Estimated by a model fitted to DFT

With ML-estimated r2SCAN+rVV10, we obtain for ZrMo$_2$(100) on KPrO$_2$(10-14) (remark: this method failed a lab check: work of separation) an interfacial work of separation of 1.3 J/m2.

With ML-estimated r2SCAN+rVV10, we obtain for Cu(111)/CaZrO$_3$(001) (remark: this method failed a lab check: a work of adhesion's change between two substrates) an interfacial work of separation of 1.1 J/m2.

Calculations on Zr$_2$Se(010) on LiPd(10-10) with ML-estimated r2SCAN+rVV10 yield an interfacial work of separation of 3.2 J/m2.

Calculations on I4/mcm RbN3(001) on Fm-3m CoO(100) with ML-estimated r2SCAN+rVV10 yield an interfacial work of separation of 0.6 J/m2.